Machine-learning estimates, not calculations

Sc(0001)/MoB(112) was studied in ML-estimated r²SCAN+rVV10 (remark: this method has passed no lab check, and failed one on pairs that react), where its work of separation equals 4 J/m². Within ML-estimated r²SCAN+rVV10, cubic CdSe(110)/tetragonal Na3PaF8(110) is found to have a work of separation of 0.3 J/m². Within ML-estimated r²SCAN+rVV10, hexagonal Hf2S(10-10)/rhombohedral YOF(0001) (remark: this method failed a lab check: work of separation) is found to have a work of separation of 0.7 J/m². Within ML-estimated r²SCAN+rVV10, hexagonal PtSn(10-10)/hexagonal Ti3SiC2(0001) is found to have a work of separation of 3.5 J/m². Within ML-estimated r²SCAN+rVV10, cubic CoSi(100)/orthorhombic AgCuS(010) (remark: this method failed a lab check: work of separation) is found to have a work of separation of 1.7 J/m². cubic CoSi(110)/hexagonal AlN(10-10) was studied in ML-estimated r²SCAN+rVV10 (remark: this method failed a lab check: work of separation), where its work of separation equals 1.8 J/m². Within ML-estimated r²SCAN+rVV10, Zr(0001)/Ti-ended Ti2SC(0001) (remark: this method has passed no lab check, and failed one on pairs that react) is found to have a work of separation of 3.8 J/m². Within ML-estimated r²SCAN+rVV10, I41/amd YSi2(001) on Fm-3m SrF2(110) (remark: this method failed a lab check: work of separation) is found to have a work of separation of 0.5 J/m². tetragonal Cr5B3(101)/TaN(10-11) (P-62m) was studied in ML-estimated r²SCAN+rVV10, where its work of separation equals 5.5 J/m². Within ML-estimated r²SCAN+rVV10, cubic LaPd3(111)/tetragonal CoPt(101) is found to have a work of separation of 3 J/m². Within ML-estimated r²SCAN+rVV10, 4H SiC(10-10)/cubic Cu2O(111) is found to have a work of separation of 2.7 J/m². Within ML-estimated r²SCAN+rVV10, Al3Sc(111)/WO3(−101) (remark: this method failed a lab check: a work of adhesion's change between two substrates) is found to have a work of separation of 1.4 J/m². Within ML-estimated r²SCAN+rVV10, hexagonal Nb3S4(10-10)/tetragonal Hf2Si(001) is found to have a work of separation of 2.7 J/m². rhombohedral Ni3Se2(01-12)/tetragonal V3B2(110) was studied in ML-estimated r²SCAN+rVV10, where its work of separation equals 3.9 J/m². P63/mmc Tm(10-11) on Pmmn Cu3Al(021) was studied in ML-estimated r²SCAN+rVV10, where its work of separation equals 3 J/m². orthorhombic CaSO4(100)/tetragonal ZnF2(110) was studied in ML-estimated r²SCAN+rVV10, where its work of separation equals 0.5 J/m². Within ML-estimated r²SCAN+rVV10, hexagonal NbN(10-10)/cubic TbNiSb(100) (remark: this method failed a lab check: work of separation) is found to have a work of separation of 1.9 J/m². Within ML-estimated r²SCAN+rVV10, tetragonal TiAl3(101)/tetragonal CoPt(100) is found to have a work of separation of 4.3 J/m². orthorhombic PdSe2(001)/tetragonal Cu2ZnSiTe4(001) was studied in ML-estimated r²SCAN+rVV10, where its work of separation equals 0.6 J/m². orthorhombic Ge2ON2(110)/orthorhombic Ba3GeO(010) was studied in ML-estimated r²SCAN+rVV10, where its work of separation equals 2.6 J/m². P6/mmm HfB2(0001) on Fm-3m AcH2(111) was studied in ML-estimated r²SCAN+rVV10, where its work of separation equals 2.6 J/m². Within ML-estimated r²SCAN+rVV10, In(101)/ReB2(11−20) (remark: this method has passed no lab check, and failed one on pairs that react) is found to have a work of separation of 2.6 J/m². Fd-3m PrMg2(100) on I4/mmm Ca4P2O(001) was studied in ML-estimated r²SCAN+rVV10 (remark: this method failed a lab check: work of separation), where its work of separation equals 1.3 J/m². rhombohedral AgScO2(0001)/rhombohedral Ge4As2Te7(0001) was studied in ML-estimated r²SCAN+rVV10, where its work of separation equals 1.1 J/m². hexagonal NiSb(10-10)/cubic Ni(111) was studied in ML-estimated r²SCAN+rVV10, where its work of separation equals 2.4 J/m². Within ML-estimated r²SCAN+rVV10, P4/mmm CuAu(101) on R-3m RbHoSe2(0001) (remark: this method failed a lab check: work of separation) is found to have a work of separation of 0.3 J/m². Within ML-estimated r²SCAN+rVV10, cubic TiN(100)/hexagonal PtSb(10-11) is found to have a work of separation of 1.9 J/m². Within ML-estimated r²SCAN+rVV10, cubic KMgH3(110)/tetragonal Sr3Ti2O7(001) is found to have a work of separation of 0.5 J/m². Sb(0001)/CaSnO3(001) was studied in ML-estimated r²SCAN+rVV10 (remark: this method failed a lab check: a work of adhesion's change between two substrates), where its work of separation equals 0.4 J/m². tetragonal PrOCl(001)/orthorhombic PtF4(110) was studied in ML-estimated r²SCAN+rVV10, where its work of separation equals 1 J/m². I41/amd Sn(101) on Fm-3m ScSb(100) was studied in ML-estimated r²SCAN+rVV10, where its work of separation equals 0.8 J/m². Within ML-estimated r²SCAN+rVV10, cubic Au(100)/hexagonal Sr(0001) is found to have a work of separation of 2.5 J/m².